Calculated results with some random noise added

Task: estimate the approximate r2SCAN result for diffusing Ni interstitials carrying total charge +2 in Al2O3 (corundum, unpaired electrons: 2) (remark: By the program's test, r2SCAN's top is a crossing of two electronic states, and not a smooth saddle).
Answer: migration barrier (in all three dimensions) 3.91 eV

Task: estimate the approximate HSE06 result for the interstitial Fe atom with charge +1 in zinc-blende AlAs (unpaired electrons: 3).
Answer: diffusion barrier (in all three dimensions) 0.91 eV